{"compound": "In0.375Ga0.625Sb/Al0.75Ga0.25As0.1875Sb0.8125 on InAs0.9375Sb0.0625(001)", "method": "ML-HSE06+SOC", "remark": "this method failed a lab check", "electron barrier from In0.375Ga0.625Sb into Al0.75Ga0.25As0.1875Sb0.8125 [eV]": 0.52}
{"compound": "monoclinic Cs2PtTe2", "space_group": "#12", "method": "ML-r2SCAN+rVV10", "bulk modulus B [GPa]": 23.8}
{"compound": "triclinic C13H13ClN2OS", "space_group": "#2", "method": "ML-DFT-HSE06", "predicted E_gap [eV]": 3.74}
{"compound": "rhombohedral Ni3S2(10-11)/tetragonal FeGa3(001)", "method": "ML-r2SCAN+rVV10", "remark": "this method failed a lab check", "work of separation (WoS) [J/m²]": 1.91}
{"compound": "tetragonal ordered HfGe0.5Si2.5", "space_group": "#139", "method": "ML-DFT-PBEsol", "bulk modulus B [GPa]": 132}
{"compound": "WMoO4", "space_group": "P21", "method": "ML-DFT-HSE06", "predicted E_gap [eV]": 0.41}
{"compound": "monoclinic Ba3(AsO4)2", "space_group": "#14", "method": "ML-DFT-r2SCAN", "conduction-band effective mass [m_e]": 0.47}
{"compound": "La(111) on LiAlO2(100) (γ-LiAlO2 structure)", "method": "ML-r2SCAN+rVV10", "remark": "this method failed a lab check", "interfacial cleavage energy [J/m²]": 0.80}
{"compound": "Pb(111)/WO3(010) (monoclinic tungsten trioxide type) interface", "method": "ML-r2SCAN+rVV10", "remark": "this method failed a lab check", "interfacial cleavage energy [J/m²]": 0.53}
{"compound": "tetragonal KScO2", "space_group": "#95", "method": "ML-DFT-r2SCAN", "remark": "without LO-TO splitting", "ω_max(Γ) [cm-1]": 691}
{"compound": "Mg8InBi2", "space_group": "C2/m", "method": "ML-DFT-r2SCAN", "predicted E_gap [eV]": 0.00}
{"compound": "Al0.3125Ga0.6875Sb/AlAs0.25Sb0.75 interface, (110) orientation, at the in-plane lattice constant of InP", "method": "ML-HSE06+SOC", "remark": "this method failed a lab check", "electron barrier from Al0.3125Ga0.6875Sb into AlAs0.25Sb0.75 [eV]": -0.04}
{"compound": "AlAs0.375Sb0.625/MgSe interface, (001) orientation, at the in-plane lattice constant of InP", "method": "ML-HSE06+SOC", "remark": "this method failed a lab check", "hole barrier from AlAs0.375Sb0.625 into MgSe [eV]": 2.21}
{"compound": "amorphous HfO2 with a largely disordered Be3Nb metal gate", "method": "ML-DFT-r2SCAN", "remark": "a learned potential made the glass; this method failed a lab check", "effective work function (EWF) [eV]": 3.72}
{"compound": "tetragonal Sn2Sb (0 0 1)", "space_group": "#141", "method": "ML-r2SCAN+rVV10", "work function [eV]": 4.30}
{"compound": "amorphous Al2O3 with a largely disordered Zr3Rh metal gate, with 7 interfacial O atoms per nm²", "method": "ML-DFT-r2SCAN", "remark": "a learned potential made the glass; this method failed a lab check", "effective work function (EWF) [eV]": 3.44}